Rough figures, taken from calculations and perturbed at random.

With approximate HSE06 hybrid DFT, the ΔE_seg (In₀.₂₅Ga₀.₇₅N bulk → interface) for Be incorporated on Ga or In sites at the In₀.₂₅Ga₀.₇₅N/GaN(0001) heterojunction interface (2.85 x 10^14 cm^-2) is 0.10 eV.
The approximate HSE06 hybrid DFT data give the E_seg (from bulk Si) for In in place of Ge or Si at the interface of Si on Si0.75Ge0.25(001) (1.66×10¹⁴ per cm²) (remark: the alloy is an ordered stand-in) as -0.2 eV.
At the approximate r2SCAN meta-GGA level, the ΔE_seg (GaN bulk → interface) for the Sb-on-N substitutional defect at the interface of Al₀.₂₅Ga₀.₇₅N on (0001)-oriented GaN (0.71 x 10^14 cm^-2) is -0.02 eV.
The approximate r2SCAN meta-GGA data give the E_seg (from bulk Si) for As in place of Ge or Si at the interface of Si0.5Ge0.5 on Si(111) (0.65×10¹⁴ per cm²) (remark: the alloy is an ordered stand-in) as 0.0 eV.
[approximate HSE06 hybrid DFT] The E_seg (from bulk Ge) for substitutional Mg on Ge or Si sites at the Ge/Si(111) interface (1.95 x 10^14 cm^-2) is about 0.1 eV.
For a system consisting of the Si₀.₅Ge₀.₅/Si(110) heterostructure with an interfacial Ge or Si atom replaced by Ga (1.19 x 10^14 cm^-2) (remark: the alloy is an ordered stand-in), the approximate HSE06 hybrid DFT E_seg (from bulk Si) is about -0.32 eV.
The short answer is that the approximate HSE06 hybrid DFT ΔE_seg (Si₀.₂₅Ge₀.₇₅ bulk → interface) for Ge on (001)-oriented Si₀.₂₅Ge₀.₇₅ with N occupying Ge or Si lattice sites at the interface (1.59 x 10^14 cm^-2) (remark: another sort of site lies lower; the alloy is an ordered stand-in) is 0.00 eV.
For Al in place of Ge or Si at the interface of Si0.5Ge0.5 on Ge(001) (0.78×10¹⁴ per cm²) (remark: the alloy is an ordered stand-in), approximate r2SCAN meta-GGA gives the ΔE_seg (Si₀.₅Ge₀.₅ bulk → interface) as -0.1 eV.
The approximate HSE06 hybrid DFT value of the ΔE_seg (Si₀.₅Ge₀.₅ bulk → interface) for O (interstitial) at the boundary between the Si₀.₅Ge₀.₅ layer and the underlying Si(111) (1.95 x 10^14 cm^-2) (remark: the alloy is an ordered stand-in) is 0.1 eV.
Estimated ΔE_seg (GaAs bulk → interface) for C incorporated on As or P sites at the In₀.₅Ga₀.₅P/GaAs(001) heterojunction interface (1.56 x 10^14 cm^-2) (approximate HSE06 hybrid DFT): about -0.04 eV.
For Be incorporated on Al or In sites at the In₀.₅Al₀.₅As/InP(001) heterojunction interface (0.72 x 10^14 cm^-2), the approximate r2SCAN meta-GGA ΔE_seg (InP bulk → interface) is -0.02 eV.
Approximate r2SCAN meta-GGA puts the E_seg (from bulk Ge) for Tl in place of Ge or Si at the interface of Ge on Si0.25Ge0.75(001) (0.79×10¹⁴ per cm²) (remark: the alloy is an ordered stand-in) at -0.06 eV.
For the E_seg (from bulk Ge) of Ge on (001)-oriented Si₀.₂₅Ge₀.₇₅ with Sn occupying Ge or Si lattice sites at the interface (1.59 x 10^14 cm^-2) (remark: the alloy is an ordered stand-in), approximate HSE06 hybrid DFT yields -0.07 eV.
Within the approximate r2SCAN meta-GGA approximation, the E_seg (from bulk Si) for Bi in place of Ge or Si at the interface of Si0.75Ge0.25 on Si(110) (0.6×10¹⁴ per cm²) (remark: the alloy is an ordered stand-in) takes the value about 0.04 eV.
